Surrogate-model predictions

Within ML-HSE, a defect pair of a silicon-on-indium substitution and a fluorine-on-phosphorus substitution (Si_{In}–F_{P}) in zinc-blende InP [No. 216] (remark: shallow levels aren't counted) is found to have a charge-state transition level (0/−1) referenced to the VBM of 1.32 eV.
Within ML-r²SCAN, migration of the beryllium interstitial in orthorhombic Si2N2O (q = 0) is found to have a migration barrier of 1.2 eV.
Within surrogate HSE, a defect pair of a beryllium interstitial defect and tin at a substitutional site (Be_{i}–Sn_{Si}) in diamond cubic Si [No. 227] is found to have a binding energy of the complex ((Sn_{Si}-Be_{i}) (q = +2) formed from Sn_{Si} (q = 0) + Be_{i} (q = +2), energy cost of separating the pair) of 0.1 eV.
Within surrogate HSE, a defect pair of a sulfur-on-oxygen substitution and a boron-on-hafnium substitution (S_{O}–B_{Hf}) in monoclinic HfO2 is found to have a binding energy of the complex ((B_{Hf}-S_{O}) (q = -2) formed from B_{Hf} (q = -2) + S_{O} (q = 0), energy cost of separating the pair) of 1.85 eV.
Within ML-r²SCAN, Mn migration by the interstitial mechanism in HfSiO4 [I41/amd] (zircon-type, charge +1) is found to have a migration barrier of 0.55 eV.
Within ML-predicted HSE, a defect pair of a strontium-on-lanthanum substitution and a manganese-on-lanthanum substitution (Sr_{La}–Mn_{La}) in rhombohedral LaAlO3 is found to have a binding energy of the complex ((Mn_{La}-Sr_{La}) (q = +1) formed from Mn_{La} (q = +2) + Sr_{La} (q = -1), energy cost of separating the pair) of 0.41 eV.
A defect pair of a chlorine-on-carbon substitution and an arsenic-on-silicon substitution (Cl_{C}–As_{Si}) in beta-SiC was studied in surrogate HSE (remark: shallow levels aren't counted), where its charge-state transition level (+3/+2) referenced to the VBM equals 0.48 eV.
Within ML-r²SCAN, vacancy-mediated iron diffusion on the zinc sublattice in wurtzite ZnO (q = -1) is found to have a migration barrier of 1.16 eV.